A fitted model's guesses (not first-principles results)

## Ge3Mo2O12(001) slab [P2/m], from the bulk band edges
ML-HSE06 results
ionization potential (IP): 9.31 eV

## KAg9Li2(210) slab [I4_1/amd]
ML-r²SCAN results
surface energy σ: 0.74 J m-2

## TiAl(101) on W-ended WC(0001) (tungsten carbide structure)
ML-r2SCAN+rVV10 results
remark: this method failed a lab check
interfacial cleavage energy: 4.58 J m-2

## MnAl(BF4)2 [P-3m1]
ML-r2SCAN+U results
electron band mass: 3.2 m_0

## BaTaF7 [P21/c]
ML-r²SCAN results
heat of formation: -3.82 eV atom⁻¹

## SrGe2P2 [P4_2mc], Si on the P site (SiP), optimal growth conditions for forming the defect
ML-r2SCAN with HSE06 band edges results
remark: further charges may be stable
formation energy with the Fermi level at midgap: 1.93 eV

## YAlSe3 [Pm], (102) surface, from the bulk band edges
ML-r²SCAN results
ionization potential (IP): 5.92 eV

## SmMgGa [P-62m]
ML-r²SCAN results
free-carrier plasma frequency: 1.26 eV

## ScAs3Se6 [R3m]
ML-r2SCAN+rVV10 results
lattice contribution to the thermal conductivity at 300 K (directional average, single isotope per element, r2SCAN + BTE): 1.67 W/m-K

## amorphous Ni52Si48 oxynitride with 37% N
ML-r2SCAN+rVV10 results
remark: a learned potential made the glass
Young's modulus (Y): 116 GPa

## NaSn(HPO4)F(001) slab [P4mm]
ML-r2SCAN+rVV10 results
surface energy σ: 0.36 J m-2

## Pb [I4_1/amd], dilute Rh solute
ML-r²SCAN results
enthalpy of dissolution of the solute from its elemental form: 0.37 eV

## BeSiO3 [Cc], temperature: 300
ML-r²SCAN results
lattice contribution to the thermal conductivity at 300 K (directional average, single isotope per element, r2SCAN + BTE): 29.8 W/m-K

## a-Si0.9Ra0.1O1.9 on a 4H-SiC substrate
ML-r2SCAN with hybrid band edges results
remark: a learned potential made the glass; this method failed a lab check
barrier height for electrons going from 4H-SiC to Si0.9Ra0.1O1.9: 2.64 eV

## Ga(111) contact on Sr4As2O(101), lattice match 3
ML-r2SCAN+rVV10 with HSE06 band edges results
remark: this method failed a lab check
barrier height ΦBn: 0.65 eV

## ε-Co [P4_132], dilute Sc solute
ML-r²SCAN results
enthalpy of dissolution of the solute from its elemental form: -0.06 eV

## 1L-GeS supported on Ti(10-11)
ML-r2SCAN+rVV10 with HSE06 band edges results
remark: this method failed a lab check
barrier height ΦBn: 1.16 eV

## Hf10Ti7NiBi7As14(10-11) slab [P-6m2]
ML-r2SCAN+rVV10 results
surface energy σ: 1.26 J m-2

## ScRh3/F-terminated diamond(111) metal-semiconductor junction
ML-r²SCAN results
interfacial energy: -4.09 J m-2

## fcc Co(111) contact on NdOBr(001)
ML-r2SCAN+rVV10 with HSE06 band edges results
remark: this method failed a lab check; 4f levels left out
barrier height ΦBn: 1.73 eV

## VRuIr6 [P4_332]
ML-r²SCAN results
free-carrier plasma frequency: 5.27 eV

## CuInSe2(110) with a ZrNi3(10-10) overlayer
ML-r2SCAN+rVV10 results
remark: this method failed a lab check
work of separation (WoS): 2.25 J m-2

## a-Hf0.9Si0.1O2 on a Ga2AsSb substrate
ML-r2SCAN with hybrid band edges results
remark: a learned potential made the glass; this method failed a lab check
barrier height for electrons going from Ga2AsSb to Hf0.9Si0.1O2: 2.68 eV

## KDyS2 [R-3m], Ca on the K site (CaK), optimal growth conditions for forming the defect
ML-r2SCAN+rVV10 with HSE06 band edges results
remark: further charges may be stable
formation energy with the Fermi level at midgap: -0.91 eV

## TaNbReBP(11-23) slab [R3m]
ML-r²SCAN results
vacuum work function: 4.35 eV

## Mg3V2Al18 [Fd-3m]
ML-r²SCAN results
remark: without LO-TO splitting
highest-frequency Γ mode without LO–TO splitting: 424 cm^-1

## NbIr on β-Ga2O3(100)
ML-r2SCAN with HSE06 band edges results
remark: this method failed a lab check
barrier height ΦBn: 0.34 eV

## Ag2CdGeTe3Se [Cm], Al on the Ge site (AlGe)
ML-r2SCAN+rVV10 with HSE06 band edges results
remark: further charges may be stable
transition level ε(0/1−) measured from the VBM: 0.03 eV

## TlHg2InBr4(010) slab [P1], from the bulk band edges
ML-r2SCAN+rVV10 results
ionization potential (IP): 5.60 eV

## Cs5H4Br [C2/m]
ML-r2SCAN+rVV10 results
valence-band hole effective mass: 1.60 m_0

## Ba5Ca2Zn3Ge5Au3 [I4/mmm], (001) surface
ML-r²SCAN results
surface energy σ: 0.34 J m-2

## Nb(110) on K2NiF4-structured Sr2TiO4(001)
ML-r2SCAN+rVV10 results
remark: this method failed a lab check
interfacial cleavage energy: 1.39 J m-2